Estimates for ideal, clean interfaces

We ran ML-estimated r2SCAN+rVV10 on Cmce Ga(100) on C2/m TiO(20-1) and found that its separation work is 1.95 J/m2.

When P4mm BaTiO3(110) on Im-3 IrP3(110) is calculated with ML-estimated r2SCAN+rVV10, the separation work is 1.18 J/m2.

We ran ML-estimated r2SCAN+rVV10 on a film of P4/mmm TiAl (101) on P4/mmm K$_2$PdCl$_4$ (001) (remark: this method failed a lab check: work of separation) and found that its separation work is 1.66 J/m2.

When P63/mmc V2GaC(0001) on Cccm SrGa2Te4(110) is calculated with ML-estimated r2SCAN+rVV10 (remark: this method failed a lab check: work of separation), the separation work is 2.64 J/m2.

We ran ML-estimated r2SCAN+rVV10 on a film of Pbam Y$_4$C$_5$ (010) on Cmc2$_1$ K$_2$Se$_3$ (110) (remark: this method failed a lab check: work of separation) and found that its separation work is 2.04 J/m2.

We ran ML-estimated r2SCAN+rVV10 on a film of Pnma SrHfO$_3$ (101) on Pm$\bar{3}$m CsPbBr$_3$ (100) and found that its separation work is 1.1 J/m2.

When a film of P6$_3$/mmc Be (0001) on P6$_3$/mmc MnSb (10$\bar{1}$0) is calculated with ML-estimated r2SCAN+rVV10, the separation work is 1.77 J/m2.

When the Cu (001)/Pb-ended PbTiO$_3$ (100) interface is calculated with ML-estimated r2SCAN+rVV10 (remark: this method failed a lab check: a work of adhesion's change between two substrates), the ideal work of separation (W$_{sep}$) is 0.86 J/m2.